Calculated results with some random noise added

With approximate HSE, we obtain for the complex formed by a hafnium dopant on an aluminum site and a hafnium dopant on an aluminum site in wurtzite aluminium nitride (P63mc, No. 186) a (2+/1+) charge transition level below the CBM of 2.27 eV.

Calculations on the complex formed by a nitrogen dopant on a phosphorus site and a silicon dopant on an indium site in zinc-blende indium(III) phosphide with approximate HSE (remark: at or just beyond a band edge in HSE06) yield a (1+/0) charge transition level below the CBM of -0.05 eV.

Calculations on interstitial nitrogen in hexagonal gallium(III) nitride with approximate HSE yield a (2+/1+) charge transition level below the CBM of 2.59 eV.

With approximate HSE, we obtain for the complex formed by a carbon dopant on an oxygen site and a titanium dopant on a hafnium site in monoclinic hafnium dioxide (remark: some electrons of C_O–Ti_Hf(-3) may be the host's own) a (2−/3−) charge transition level below the CBM of 0.9 eV.

With approximate HSE, we obtain for B on Si's site next to C on Si's site in 3C-SiC (F-43m) a (1+/0) charge transition level below the CBM of 1.67 eV.

Calculations on the complex formed by a nitrogen dopant on an oxygen site and the hydrogen interstitial in rhombohedral perovskite lanthanum aluminum oxide with approximate HSE (remark: the host may rearrange around N_O–H_i(+2)) yield a (4+/2+) charge transition level below the CBM of 4.18 eV.

Calculations on the complex formed by a nitrogen dopant on an oxygen site and a silicon dopant on a germanium site in tetragonal germanium oxide with approximate HSE yield a (0/1−) charge transition level below the CBM of 1.51 eV.

With approximate HSE, we obtain for the complex formed by an aluminum dopant on a hafnium site and a silicon dopant on a hafnium site in hafnium zirconate (HfZrO4) (Pc, No. 7) (modeled as an ordered alloy) a (0/1−) charge transition level below the CBM of 4.64 eV.

With approximate HSE, we obtain for the complex formed by a nitrogen dopant on a selenium site and a phosphorus dopant on a selenium site in 2H-tungsten(IV) selenide (P63/mmc, No. 194) a (0/1−) charge transition level below the CBM of 0.17 eV.

Calculations on an oxygen divacancy in monoclinic gallia with approximate HSE (remark: v_O–v_O(+4) has rearranged away from the named sites) yield a (4+/2+) charge transition level below the CBM of 2.1 eV.

With approximate HSE, we obtain for the complex formed by substitutional magnesium and substitutional sulfur in diamond (carbon) a (2+/1+) charge transition level below the CBM of 4.8 eV.

Calculations on the complex formed by an aluminum dopant on a zirconium site and an aluminum dopant on a zirconium site in monoclinic zirconium oxide (P21/c, No. 14) with approximate HSE yield a (0/2−) charge transition level below the CBM of 3.08 eV.